# Properties predicted by machine learning for real and hypothetical materials (not first-principles results)

When ScZr₁₂Pt₃ (P4/mmm) is calculated with ML-DFT-r2SCAN, the reflectivity at 450 nm is 55 %.
When In₃Ag₃Ga₂ (P6̄2m) is calculated with ML-DFT-r2SCAN, the reflectivity at 450 nm is 81 %.
When ScHgSb₂ (Cm) is calculated with ML-DFT-r2SCAN, the reflectivity at 450 nm is 59 %.
When Zr₆Rh₂Mn (Immm) is calculated with ML-DFT-r2SCAN, the reflectivity at 450 nm is 54 %.
We ran ML-r2SCAN+rVV10 on Nd₃TiP₅ (P6₃/mcm) and found that its reflectivity at 450 nm is 45 %.
When O₄Cu₃Zn (P4/mmm) is calculated with ML-DFT-r2SCAN, the reflectivity at 450 nm is 21 %.
We ran ML-DFT-r2SCAN on Ta₂NbIn (P4/mmm) and found that its reflectivity at 450 nm is 53 %.
We ran ML-DFT-r2SCAN on Ti₆ZnGa (P4/mmm) and found that its reflectivity at 450 nm is 52 %.
We ran ML-DFT-r2SCAN on Ir₅ZnGa (Cmcm) and found that its reflectivity at 450 nm is 62 %.
When WMo₂N₃ (Cm) is calculated with ML-DFT-r2SCAN, the reflectivity at 450 nm is 48 %.
When PdAs₄ (P4/nbm) is calculated with ML-r2SCAN+rVV10, the reflectivity at 450 nm is 56 %.
We ran ML-DFT-r2SCAN on Ca₂MnRhS₂ (Imma) and found that its reflectivity at 450 nm is 33 %.